Surrogate-model predictions

{"compound": "NaCl(110) on a ScPdSb(110) substrate", "method": "ML-r2SCAN+rVV10", "ideal work of separation [J/m^2]": 0.52}
{"compound": "Al(111) on a Cu(110) substrate", "method": "ML-r2SCAN+rVV10", "ideal work of separation [J/m^2]": 3.15}
{"compound": "HoTl(100) on an AgCl(100) substrate", "method": "ML-r2SCAN+rVV10", "remark": "this method failed a lab check: work of separation", "ideal work of separation [J/m^2]": 2.14}
{"compound": "Ta(110) on a HoRh(111) substrate", "method": "ML-r2SCAN+rVV10", "ideal work of separation [J/m^2]": 4.02}
{"compound": "Fd-3m SrPd2(100) on P-43m Cu3TaSe4(110)", "method": "ML-r2SCAN+rVV10", "remark": "this method failed a lab check: work of separation", "ideal work of separation [J/m^2]": 1.71}
{"compound": "TiGe₂(010) on a CuAlTe₂(001) substrate", "method": "ML-r2SCAN+rVV10", "remark": "this method failed a lab check: work of separation", "ideal work of separation [J/m^2]": 1}
{"compound": "Cu₂CdGeTe₄(001) on a BeO₂H₂(011) substrate", "method": "ML-r2SCAN+rVV10", "ideal work of separation [J/m^2]": 0.25}
{"compound": "Os(0001)/TaC(110) (rock salt type)", "method": "ML-r2SCAN+rVV10", "remark": "this method has passed no lab check, and failed one on pairs that react", "ideal work of separation [J/m^2]": 5.16}
{"compound": "Ni₃S₂(011̄2) on a Mo(110) substrate", "method": "ML-r2SCAN+rVV10", "ideal work of separation [J/m^2]": 3.87}
{"compound": "AlN(0001)A on a Ba₂TiO₄(010) substrate", "method": "ML-r2SCAN+rVV10", "ideal work of separation [J/m^2]": 1.52}
{"compound": "ZrTe(101̄0) on a TiAlN₂(001) [rock salt (100)] substrate", "method": "ML-r2SCAN+rVV10", "ideal work of separation [J/m^2]": 1.09}
{"compound": "P-3c1 Mg4Ta2O9(0001) on P3121 BeF2(10-10)", "method": "ML-r2SCAN+rVV10", "ideal work of separation [J/m^2]": 1.32}
{"compound": "Th(100) on a ScB₂(112̄0) substrate", "method": "ML-r2SCAN+rVV10", "ideal work of separation [J/m^2]": 3.36}
{"compound": "Fm-3m La(100) on Pnma GdGaO3(001)", "method": "ML-r2SCAN+rVV10", "remark": "this method failed a lab check: work of separation", "ideal work of separation [J/m^2]": 2.42}
{"compound": "YH₂(110) on an Al(111) substrate", "method": "ML-r2SCAN+rVV10", "ideal work of separation [J/m^2]": 1.52}
{"compound": "Fm-3m ScB12(110) on Fm-3m ZrO2(110)", "method": "ML-r2SCAN+rVV10", "remark": "this method failed a lab check: work of separation", "ideal work of separation [J/m^2]": 2.98}
{"compound": "Cu₂SnTe₃(010) on a Hf₅Te₄(100) substrate", "method": "ML-r2SCAN+rVV10", "ideal work of separation [J/m^2]": 0.6}
{"compound": "CdCl₂(0001) on a TiS₂(0001) substrate", "method": "ML-r2SCAN+rVV10", "ideal work of separation [J/m^2]": 0.22}
{"compound": "P6/mmm ZrB2(10-11) on Fm-3m Ag(110)", "method": "ML-r2SCAN+rVV10", "ideal work of separation [J/m^2]": 2.2}
{"compound": "Ti(101̄1) on an YAlO₃(100) substrate", "method": "ML-r2SCAN+rVV10", "remark": "this method failed a lab check: work of separation", "ideal work of separation [J/m^2]": 2.62}
{"compound": "ScPt(110) on a BaPd(010) substrate", "method": "ML-r2SCAN+rVV10", "ideal work of separation [J/m^2]": 1.4}
{"compound": "Ba₄As₂O(001) on a ZnPtF₆(011̄2) substrate", "method": "ML-r2SCAN+rVV10", "ideal work of separation [J/m^2]": 1.54}
{"compound": "Pm-3m VRh3(100) on I41/amd Sn(100)", "method": "ML-r2SCAN+rVV10", "ideal work of separation [J/m^2]": 3.44}
{"compound": "As(0001) on a cubic ZnS(111)B substrate", "method": "ML-r2SCAN+rVV10", "remark": "this method failed a lab check: work of separation", "ideal work of separation [J/m^2]": 0.48}